Surrogate-model predictions

| Crystal | Method | Remark | Ideal work of separation [J/m2] |
|---|---|---|---|
| Ta-terminated Ta₂N(101̄1)–Cu₃Au(111) interface | ML-r2SCAN+rVV10 | this method has passed no lab check, and failed one on pairs that react | 3.84 |
| C2/c Cu6Sn5(001) on P21/m HfTe3(001) | ML-r2SCAN+rVV10 | - | 0.8 |
| Cmcm Nb2B3(010) on Cmcm TaB(001) | ML-r2SCAN+rVV10 | - | 4.83 |
| NdS(100) [Fm3̄m]/Cu(110) [Fm3̄m] stack | ML-r2SCAN+rVV10 | - | 1.64 |
| ErMg(110) [Pm3̄m]/Mg₂Si(110) [Fm3̄m] stack | ML-r2SCAN+rVV10 | this method failed a lab check: work of separation | 1.89 |
| Au(111) [Fm3̄m]/Ti₃InN(111) [Pm3̄m] stack | ML-r2SCAN+rVV10 | - | 3.6 |
| Nb(110) [Im3̄m]/Pt₃Si(110) [C2/m] stack | ML-r2SCAN+rVV10 | - | 4.83 |
| Cd(101̄0) [P6₃/mmc]/ScAs(100) [Fm3̄m] stack | ML-r2SCAN+rVV10 | - | 0.91 |
| CuSe₂(010) [Pnnm]/TaC(100) [Fm3̄m] stack | ML-r2SCAN+rVV10 | - | 1.14 |
| Ni₃Si(100) [Pm3̄m]/HfZrO₄(101) [P1̄] [baddeleyite (-101)] stack | ML-r2SCAN+rVV10 | this method failed a lab check: work of separation | 1.76 |
| Bi₂Ir₂O₇(111) [Fd3̄m]/YVO₄(100) [I4₁/amd] stack | ML-r2SCAN+rVV10 | this method failed a lab check: work of separation | 1.46 |
| WB₂(0001) [P6₃/mmc]/YCu₅(101̄0) [P6/mmm] stack | ML-r2SCAN+rVV10 | - | 3.57 |
| RuO₂(100) [P4₂/mnm]/LaNi₂(111) [Fd3̄m] stack | ML-r2SCAN+rVV10 | - | 3.65 |
| AlP(110) [F4̄3m]/CsH(110) [Fm3̄m] stack | ML-r2SCAN+rVV10 | - | 0.82 |
| Ho(101̄0) [P6₃/mmc]/Ir₃Si₄(100) [Pnma] stack | ML-r2SCAN+rVV10 | - | 4.17 |
| Ni₃C(011̄2) [R3̄c]/Ti₂AlN(0001) [P6₃/mmc] stack | ML-r2SCAN+rVV10 | - | 5.22 |
| Fm-3m Pd(110) on P63/mmc AgCoO2(0001) | ML-r2SCAN+rVV10 | this method failed a lab check: work of separation | 2.81 |
| Pd₁₆S₇(110) [I4̄3m]/NbRu(101) [P4/mmm] stack | ML-r2SCAN+rVV10 | - | 3.98 |
| Fm-3m Rh(110) on R-3m NaYS2(0001) | ML-r2SCAN+rVV10 | this method failed a lab check: work of separation | 0.96 |
| Mo₃B₂(110) [P4/mbm]/CsPbBr₃(010) [Pnma] stack | ML-r2SCAN+rVV10 | this method failed a lab check: work of separation | 1.45 |
| Fm-3m Pt(100) on R-3m RbLaO2(10-14) | ML-r2SCAN+rVV10 | this method failed a lab check: work of separation | 1.17 |
| LaZn(110) [Pm3̄m]/Y₂Ti₂O₇(110) [Fd3̄m] stack | ML-r2SCAN+rVV10 | this method failed a lab check: work of separation | 1.67 |
| Fm-3m Pt(100) on R-3m RbSmS2(10-11) | ML-r2SCAN+rVV10 | this method failed a lab check: work of separation | 1.45 |
| Pm-3m SrTiO3(100) on Cmc21 Cs2Se3(010) | ML-r2SCAN+rVV10 | - | 0.59 |
| Ti₃Al(0001) [P6₃/mmc]/SrZnO₂(001) [Pnma] stack | ML-r2SCAN+rVV10 | this method failed a lab check: work of separation | 3.58 |
| ZrH₂(112) [I4/mmm]/Si(100) [Fd3̄m] stack | ML-r2SCAN+rVV10 | this method failed a lab check: work of separation | 2 |
| RuAl(110) [Pm3̄m]/CuTe(001) [Pmmn] stack | ML-r2SCAN+rVV10 | - | 1.47 |
| P63/mmc Ti2GaN(10-10) on Fm-3m LaN(100) | ML-r2SCAN+rVV10 | this method failed a lab check: work of separation | 1.1 |
| Ti(101̄0) [P6₃/mmc]/CoPt(100) [P4/mmm] stack | ML-r2SCAN+rVV10 | - | 5.66 |
| Ta(110) [Im3̄m]/Ba₃V₂O₈(011̄2) [R3̄m] stack | ML-r2SCAN+rVV10 | this method failed a lab check: work of separation | 1.29 |
| TaAs₂(101̄) [C2/m]/YAg(111) [Pm3̄m] stack | ML-r2SCAN+rVV10 | - | 2.61 |
| AlGa₃N₄(010) [Cm] [wurtzite (11-20)]/Sr₂Sn(100) [Pnma] stack | ML-r2SCAN+rVV10 | - | 1.22 |